Machine-learning estimates for materials that may not exist:

## amorphous gallium-germanium-tellurium-sulfur (4 at.% Ga, 50 at.% Ge, 33 at.% Te and 13 at.% S)
ML-r2SCAN+D3 results
remark: a learned potential made the glass
formation energy: -0.02 eV/atom